# Machine-learning estimates

When Ge41Se39Te20 glass is calculated with ML-r2SCAN+rVV10 (remark: a learned potential made the glass), the bond length (mean) is 2.508 Å.